{"compound": "RaTeO4", "space_group": "Pbcn", "system": "(001) facet", "method": "ML-r2SCAN meta-GGA", "ionization potential (IP) [eV]": 5.80}
{"compound": "Sn8Ge4Te3Se9", "space_group": "Cmcm", "method": "ML-r²SCAN+rVV10", "formation energy from the elements [eV per atom]": -0.30}